These calculated values have been blurred a little, so none is exact

Within approximate DFT-HSE06, tantalum incorporated on the hafnium sublattice in HfO2 in Pca2_1 (remark: some electrons of Ta_Hf(-3) may be the host's own; some electrons of Ta_Hf(-4) may be the host's own) is found to have a transition level above valence band (-3/-4) of 5.03 eV.